Estimated by a model fitted to DFT

Crystal; System; Method; Result
cubic In2O3; substitutional Sn on the In site adjacent to Co in an interstitial position; ML-estimated HSE06; complex binding energy for neutral pair from neutral constituents (isolated defects minus complex) -0.43 eV
AlN; substitutional As on the N site adjacent to substitutional Ti on the Al site; ML-predicted HSE06; complex binding energy for (As_N-Ti_Al)^+3 formed from As_N^+2 + Ti_Al^+1 (isolated defects minus complex) -0.63 eV